Within ML-r2SCAN+rVV10, CsNaO (Cmce) is found to have an estimated band gap of 2.3 eV.

AlNaRb2P2 (Ibam, #72) was studied in ML-HSE06, where its estimated band gap equals 2.3 eV.

amorphous Mo65Lu35 oxynitride with 28% N was studied in ML-r2SCAN+rVV10 (remark: a learned potential made the glass), where its material density equals 6.8 g/cm^3.

The (100) surface of Sn7SbO16 (Immm) was studied in ML-r2SCAN, where its specific surface energy equals 1.0 J/m².

A (20-1)-oriented surface of Ru2Gd5O12 (C2/m, #12) (from the bulk band edges) was studied in ML-r2SCAN, where its E_vac − E_VBM equals 5.6 eV.

Within ML-r2SCAN with HSE06's shift, amorphous 39.9Y2O3·55.1HfO2·5.1B2O3 (remark: a learned potential made the glass; this method failed a lab check) is found to have an estimated Tauc-plot optical bandgap of 5.5 eV.

MgCu2 on GaAs(001) was studied in ML-r2SCAN, where its γ_int equals 0.5 J/m².

Within ML-r2SCAN, Cd in Al at 800 K is found to have a segregation free energy at grain boundaries (ΔF_seg) of -0.4 eV.

Within ML-r2SCAN+rVV10, Al2CO (I-42d, #122) is found to have a compression modulus of 168 GPa.

An O interstitial (O_i) in AlGaO3 (C2/m, #12) (at the chemical potential limit most favorable to the defect) was studied in ML-r2SCAN with HSE06 band edges (remark: further charges may be stable), where its defect formation energy E^f for a mid-gap Fermi level equals 3.5 eV.

Ta51Fe12B37 metallic glass was studied in ML-r2SCAN (remark: a learned potential made the glass), where its material density equals 13.5 g/cm^3.

Within ML-r2SCAN+rVV10 with HSE06 band edges, the Cd (0001)/1L-ZrSe2 contact (remark: this method failed a lab check) is found to have an Ec − EF at the interface of 0.2 eV.

A (001)-oriented surface of SnO5N (P4/n, #85) (from the bulk band edges) was studied in ML-r2SCAN+U+rVV10, where its E_vac − E_VBM equals 8.3 eV.

Sr-site Nd (Nd_Sr) in strontium vanadate fluorapatite (V3Sr5O12F) was studied in ML-HSE06 (remark: further charges may be stable; 4f levels left out), where its charge-state transition level (+/0) referenced to the VBM equals 4.6 eV.

Within ML-r2SCAN, CaRh2PdGa4 (R-3m) is found to have an intraband plasma frequency of 4.6 eV.

a-Ga22Ge44Te27S7 was studied in ML-r2SCAN+D3 (remark: a learned potential made the glass), where its formation energy equals -0.1 eV atom⁻¹.

Within ML-r2SCAN+rVV10, Cu3Au (111)/α-cristobalite-structured SiO2 (101) (remark: this method failed a lab check) is found to have a work of separation of 0.3 J/m².

Zr5Sb3 (P4/nmm) was studied in ML-PBEsol, where its resistivity ρ at 300 K equals 61 μΩ cm.

Within ML-HSE06, the Mn vacancy (V_Mn) in Mn2SrP2 (P-3m1, #164) (remark: further charges may be stable) is found to have an acceptor ionization energy (0/−) of 0.3 eV.

Within ML-r2SCAN with HSE06's shift, amorphous La68P21Si11 oxynitride with 50% N (remark: a learned potential made the glass; this method failed a lab check) is found to have an estimated Tauc-plot optical bandgap of 3.4 eV.

Within ML-r2SCAN, amorphous Ge76Si24 oxide (remark: a learned potential made the glass) is found to have a DC dielectric constant of 5.1.

Within ML-r2SCAN+rVV10, a (110)-oriented surface of Ra2Si5GeTe6Se4 (C2/c, #15) (from the bulk band edges) is found to have an E_vac − E_VBM of 5.4 eV.

Ca2Nb2O7 (R-3) (at 300 K) was studied in ML-r2SCAN, where its isotopically pure κph equals 4 W m⁻¹ K⁻¹.

PtCr2VN (P4/mmm, #123) was studied in ML-r2SCAN, where its estimated band gap equals 0.0 eV.